# Machine-learning estimates for known or invented materials (not first-principles results)

We ran ML-DFT-HSE06 on F_S in BiRhS (bismuth rhodium sulfide) (space group P213) (remark: further charges may be stable) and found that its (+1/0) level relative to the valence band maximum is 0.90 eV.

We ran ML-DFT-r2SCAN on Mo/W site exchange in intermetallic W7Mo (space group Im-3m) (charge: 0) and found that its antisite pair formation energy (nearby sites) is -0.09 eV.

We ran ML-r2SCAN+rVV10 on Ce8H9PdNO6 (space group P-1) and found that its estimated bandgap energy is 0.00 eV.

When Ca7TaSi2N9 (space group P21/m) is calculated with ML-DFT-r2SCAN, the static εr is 18.9.

When the (100) facet of K2ZnSnO3 (potassium zinc tin oxide) (space group P213) (from the bulk band edges) is calculated with ML-DFT-r2SCAN, the valence band maximum below the vacuum level is 3.62 eV.

When Ca2AlN2F (space group Pnma) is calculated with ML-DFT-r2SCAN, the ε_inf is 4.25.

We ran an ML model of an optimally tuned hybrid with spin-orbit coupling on In3AlP4 (indium aluminum phosphide) (space group I-42m) and found that its estimated bandgap energy is 2.12 eV.

We ran ML-r2SCAN+rVV10 with HSE06 band edges on a cubic InP(110)/trigonal SrMg2N2(0001) junction and found that its valence band step from the substrate to the film is 0.01 eV.

When amorphous Ti0.56B0.3Pb0.14O1.71 is calculated with ML-r2SCAN+rVV10 (remark: a learned potential made the glass), the formation energy per atom is -2.87 eV atom⁻¹.

We ran ML-r2SCAN+rVV10 with HSE06 band edges on Pt(111) on MgTiO3(0001) (ilmenite structure) and found that its n-type barrier height is 3.32 eV.

When TlHgSBr (space group Pmma) is calculated with ML-DFT-r2SCAN, the K0 is 20.9 GPa.

We ran ML-r2SCAN+rVV10 on amorphous In0.72Mg0.12Zn0.11Ga0.05O1.39 (remark: a learned potential made the glass) and found that its elastic modulus is 110 GPa.

We ran ML-r2SCAN+rVV10 on a Nb(110) coating on molybdenum disilicide-structured WSi2(110) (remark: this method failed a lab check) and found that its ideal work of separation (W_sep) is 4.72 J m-2.

When Y2Au on GaN(000-1) is calculated with ML-DFT-r2SCAN, the specific interface energy γi is -0.06 J m-2.

When amorphous As0.33Te0.67 is calculated with ML-r2SCAN+D3 (remark: a learned potential made the glass), the formation energy per atom is 0.12 eV atom⁻¹.

When amorphous Mg38Al36Si21Ti5 oxide is calculated with ML-DFT-HSE06 (remark: a learned potential made the glass), the estimated electronic band gap taking tail states into account is 4.86 eV.

When the Zr3Mn2Sn4Ge3C2 (010) surface (space group Pmmm) is calculated with ML-DFT-r2SCAN, the surface energy γ is 0.76 J m-2.

We ran ML-DFT-HSE06 on K2Na3InO4 (potassium sodium indium oxide) (space group Pnnm) and found that its ε_inf is 2.80.

We ran ML-r2SCAN+U on VOCl (space group Pmmn) (remark: without LO-TO splitting) and found that its highest-frequency Γ mode without LO–TO splitting is 617 cm^-1.

We ran ML-DFT-r2SCAN on the (101) facet of TiV3B4 (titanium vanadium boride) (space group Pmm2) and found that its surface energy γ is 3.58 J m-2.

When Na10Nb3AlBiAu3O18 (space group C2/c) is calculated with ML-r2SCANh, the estimated bandgap energy is 2.60 eV.

When FrTcO4 (francium technetium oxide) (space group I41/amd) is calculated with ML-DFT-HSE06, the estimated bandgap energy is 4.88 eV.

We ran ML-DFT-r2SCAN on the intermetallic W3Cu (110) surface (space group I-42m) and found that its work function is 4.59 eV.

We ran ML-DFT-r2SCAN on the C7H5BrClNO2 (001) surface (space group P1) and found that its valence band maximum below the vacuum level is 5.85 eV.

We ran ML-r2SCAN with HSE06 band edges on Sm on Ag's site in AgSnO(SbO4) (space group C2/c) (remark: further charges may be stable; 4f levels left out) and found that its (+1/0) level relative to the valence band maximum is 1.88 eV.

We ran ML-r2SCAN+rVV10 with HSE06 band edges on a V(110) coating on wurtzite-structured GaN(10−10) and found that its n-type barrier height is 0.95 eV.

When the RaBe2Si2O7 (010) surface (space group Pmn21) (from the bulk band edges) is calculated with ML-DFT-HSE06, the valence band maximum below the vacuum level is 7.73 eV.

We ran ML-DFT-r2SCAN on LuMo on amorphous HfO2 with 7 O/nm² between them (remark: a learned potential made the glass; this method failed a lab check) and found that its effective work function is 3.39 eV.

When V3Rh on 4H-SiC(0001) is calculated with ML-r2SCAN with HSE06 band edges (remark: this method failed a lab check), the n-type barrier height is 1.09 eV.

When Vac_Pt^{0} in Sc6PtSb2 (scandium platinum antimonide) (space group R-3c) (Pt-rich) is calculated with ML-DFT-r2SCAN, the energy of formation is 3.96 eV.

We ran ML-HSE06 + SOC on In0.5Ga0.5P/Zn0.8125Mg0.1875Se on GaAs(001) (remark: this method failed a lab check) and found that its valence band step from the second layer to the first layer is 0.55 eV.

When Sr2Cu2O7 (strontium copper oxide) (space group Fd-3m) is calculated with ML-DFT-HSE06, the estimated bandgap energy is 0.11 eV.